CN2Ra (R-3m, #166), missing nitrogen atom (VN) by ML-r²SCAN with HSE06 band edges (remark: further charges may be stable) -> charge-state transition level (+/0) referenced to the VBM 3.30 eV
Be4Sb2Te3(105) surface (P2_12_12, #18) by ML-r²SCAN+rVV10 -> specific surface energy 0.64 J/m^2
TaW3Mo4 (Pmmm), neutral W vacancy, W-rich by ML-r2SCAN -> defect formation energy 3.52 eV
Sn(100) contact to 1L-MoSSe (S side down) by ML-r²SCAN+rVV10 with HSE06 band edges (remark: this method failed a lab check) -> Schottky barrier to the conduction band 0.35 eV